Estimates, from a fitted model

Columns: ML-estimated bandgap [eV]; ML-estimated formation enthalpy [eV/atom]; ML-estimated average atomic volume [Å^3]; ML-estimated Debye characteristic temperature [K]; ML-estimated static permittivity
Co3AsS4Cl, 1.3 -0.54 18.1 302 11.6
Cs3LuS8Sb2, 2.3 -1.1 32 159 10.6
InRbSe6Si2 (R-3m), 2.2 -0.80 28 177 10.3
Ge0.9Ba0.1Se, 1.2 -0.45 25 215 27.3
Ba2CuGe2OTe6, 0.8 -1.0 31 167 13.5
Ag3Eu2NaSe5, 1.1 -1.1 24 181 15.3
CuGa0.92In0.08Se2, 1.6 -0.57 22 259 10.6
MgBi2O4, 2.8 -1.7 15.3 273 21.5